Please note that all values here are machine-learned estimates of the indicated method's results, not actual calculations or measurements. Some random noise has been added.

The value we adopt for the ML-estimated HSE06 neutral-state binding energy of the nearest-neighbour configuration of one Ag atom in an interstitial position and a single Au atom replacing Zn in ZnO is about 3.60 eV.
Checked the ML-estimated HSE06 complex binding energy (sum of the two neutral formation energies minus that of the neutral pair) for a single S atom replacing O and vanadium at an interstitial site on neighbouring sites in HfSiO4 and got 0.2 eV.
This section concerns Bi at a site normally held by S adjacent to a single Ru atom replacing Mo in monolayer MoS2, whose association energy (energy released on pairing, with all species neutral) in ML-estimated HSE06 is 1.10 eV.
Entry for H occupying one Te site and Pd substituting for Zn on neighbouring sites in ZnTe (F-43m): ML-estimated HSE06 pair binding strength (energy by which the neutral pair lies below its separate neutral constituents) = 1.4 eV.
In this work, the binding energy (drop in energy from two distant neutral defects to one neutral pair) for a defect pair in ZnS (F-43m) with Se occupying one S site next to one Ti atom in place of a host Zn atom at the ML-estimated HSE06 level is about 0.72 eV.
As for the Re-on-Cd substitution paired with Na at an interstitial site at nearest-neighbour distance in zinc-blende CdTe (remark: all defects neutral), the pair binding energy with ML-estimated HSE06 comes out at 0.5 eV.
The value we adopt for the ML-estimated HSE06 pair binding strength (energy by which the neutral pair lies below its separate neutral constituents) of a vacancy left by a missing As atom next to one Fe atom in an interstitial position in In0.5Ga0.5As, with In and Ga in alternate (001) planes (the real alloy is mostly random) is 1.53 eV.
The ML-estimated HSE06 result for the association energy (energy released on pairing, with all species neutral) of a complex of one W atom in place of a host Cu atom and the V_Cu defect at nearest-neighbour separation in cuprite Cu2O is 2.2 eV.
The ML-estimated HSE06 number for the neutral-state binding energy of the nearest-neighbour configuration of the P vacancy and substitutional B on the In site in InP is about 1.2 eV.
Checked the ML-estimated HSE06 defect-defect binding energy for a complex of In substituting for Ga and Bi occupying one P site at nearest-neighbour separation in zinc-blende GaP (remark: all defects neutral) and got 0.06 eV.
The short answer is that the ML-estimated HSE06 pairing energy (isolated neutral defects minus neutral pair, positive if bound) for substitutional Ag on the B site paired with the Zr_i defect at nearest-neighbour distance in zinc-blende BAs is 2.54 eV.
[ML-estimated HSE06] The pair dissociation energy (energy needed to split the neutral pair into isolated neutral defects) for the 1NN complex of S at an interstitial site with Ge at a site normally held by Si in hafnon, HfSiO4 is 0.5 eV.
Checked the ML-estimated HSE06 complex binding energy (sum of the two neutral formation energies minus that of the neutral pair) for Fe occupying one Ti site and a single Li interstitial side by side in SrTiO3 (I4/mcm) and got about 3.3 eV.
